Estimates from a network trained on simulations for real and hypothetical materials (not simulated directly)

We ran ML-r²SCAN on rhombohedral Al4Ti3C6 in R-3m, no. 166 and found that its mean atomic volume is 10.7 Å³/atom.

When cubic Hf4Mo3Fe9 in Pm-3m, no. 221 is calculated with ML-r²SCAN, the mean atomic volume is 14.4 Å³/atom.